These calculated values have been blurred a little, so none is exact.

With approximate r²SCAN (Ansatz, on a learned potential's structure, coarse mesh), the grain boundary segregation energy per defect for the S-doped Cu Σ5(210) GB (interstitial site 1 + loose-site substitution) is -1.6 eV.
Property: (3−/4−) level relative to the valence band maximum; system: Mg on Si's site next to Mg on Si's site in alpha-quartz SiO2 (P3221) (remark: Mg_Si–Mg_Si(-3) may not be converged; Mg_Si–Mg_Si(-4) may not be converged; Mg_Si–Mg_Si can rearrange into a lower defect); approximate PBE0 value: about 5.66 eV.
Property: acceptor ionization energy (0/−); system: a Zn$_{Cu}$ center in Cu$_{2}$O (Pn$\bar{3}$m); approximate r²SCAN value: 0.47 eV.
We consider the pyrite-type PtAs$_{2}$(100)/h-YInO$_{3}$(10$\bar{1}$0) interface, for which the approximate r²SCAN+rVV10 with HSE06 band edges VBM of the film relative to the substrate is about 2.55 eV.
The approximate r²SCAN change in the band discontinuities ΔE$_{v}$ and ΔE$_{c}$ (In$_{0.5}$Ga$_{0.5}$As minus InP) for interfacial N occupying As or P lattice sites in the In$_{0.5}$Ga$_{0.5}$As/InP(001) heterostructure (areal density 0.72 × 10¹⁴ cm⁻²) is about -0.02 eV.
For the binding energy (energy released on pairing) for E$_{F}$ = E$_{v}$ + E$_{g}$/2 for the (H$_{i}$ + W$_{In}$) complex in InGaZnO$_{4}$ (P2/m, chemically ordered alloy) (remark: W_In–H_i(+4) may not be converged; W_In(+3) may not be converged), the approximate HSE06 value is -0.16 eV.
For the Si$_{0.5}$Ge$_{0.5}$/Ge(001) heterojunction with an interfacial Ge or Si atom replaced by Be (areal density 1.55 × 10¹⁴ cm⁻²) (remark: the alloy is an ordered stand-in), the approximate HSE06 E(impurity at interface) − E(impurity in bulk Ge) is 0.07 eV.
